Machine-learning estimates for possibly hypothetical materials:

Ni2Cr6Mg3CaO24 (R-3, rhombohedral)
functional: ML-HSE06 hybrid DFT
bandgap calculated with spin–orbit coupling (SOC): 3.5 eV

AgRh2Ba6 (P-31m, trigonal)
functional: ML-r2SCAN meta-GGA
cohesive energy Ec: 3.1 eV atom⁻¹